{"compound": "As2 Sb4 Te3", "space_group": "I4/mcm", "method": "ML-r2SCAN+rVV10", "lowest plasmon energy [eV]": 15.4}
{"compound": "Ag5Ga2Sn2", "space_group": "P-1", "method": "ML-r2SCAN", "lowest plasmon energy [eV]": 10.8}
{"compound": "La2Al2Sn intermetallic", "space_group": "Cmcm", "method": "ML-r2SCAN", "lowest plasmon energy [eV]": 12.6}
{"compound": "AlPd2Zn intermetallic", "space_group": "Pnma", "method": "ML-r2SCAN", "lowest plasmon energy [eV]": 15.5}
{"compound": "NbMo6S8", "space_group": "Cmmm", "method": "ML-r2SCAN", "lowest plasmon energy [eV]": 22.9}
{"compound": "SrPtCd intermetallic", "space_group": "Pnma", "method": "ML-r2SCAN+rVV10", "lowest plasmon energy [eV]": 8.6}
{"compound": "Ca3 Ga4 Ir2 Ni4 Sc1", "space_group": "P4/nmm", "method": "ML-r2SCAN", "lowest plasmon energy [eV]": 13.5}
{"compound": "In4 Ir3 Rh1 Ru4 Ti12", "space_group": "I4/mcm", "method": "ML-r2SCAN", "lowest plasmon energy [eV]": 13.3}
{"compound": "Ba3LaNi8 intermetallic", "space_group": "P-3m1", "method": "ML-r2SCAN", "lowest plasmon energy [eV]": 8.1}
{"compound": "YSnZn2 intermetallic", "space_group": "P4/mmm", "method": "ML-r2SCAN", "lowest plasmon energy [eV]": 13.6}
{"compound": "Na2Sc9Mn4Pt3", "space_group": "Cmm2", "method": "ML-r2SCAN", "lowest plasmon energy [eV]": 12.3}
{"compound": "LaAg2In", "space_group": "Fm-3m", "method": "ML-r2SCAN", "lowest plasmon energy [eV]": 11.4}
{"compound": "ScRhCuBi intermetallic", "space_group": "F-43m", "method": "ML-r2SCAN", "lowest plasmon energy [eV]": 13.6}
{"compound": "Sr2MgReN4", "space_group": "P21/m", "method": "ML-r2SCAN", "lowest plasmon energy [eV]": 3.1}
{"compound": "NiPt3Al6 intermetallic", "space_group": "P-3m1", "method": "ML-r2SCAN", "lowest plasmon energy [eV]": 19.1}
{"compound": "SrCuIn6 intermetallic", "space_group": "P4/mmm", "method": "ML-r2SCAN", "lowest plasmon energy [eV]": 11.2}